Surrogate-model predictions

- HfIr3(100) (Pm-3m)/Nb2GaC(0001) (P63/mmc): ML-predicted r2SCAN+rVV10 work of separation W_sep 6.8 J m⁻²
- Ti2GaC(0001) (P63/mmc)/LiO(0001) (P63/mmc): ML-predicted r2SCAN+rVV10 (remark: this method failed a lab check: work of separation) work of separation W_sep 10.9 J m⁻²